Estimated by a model fitted to DFT

Within ML-predicted HSE06, O on Zr's site next to interstitial F in monoclinic ZrO2 is found to have a binding energy (positive if they attract) (Fermi level at mid-gap) of 1.03 eV.
Within ML-estimated HSE06, the Au_Si-Te_C pair in 4H-SiC (P63mc) is found to have a binding energy (positive if they attract) (between neutral defects) of 4.9 eV.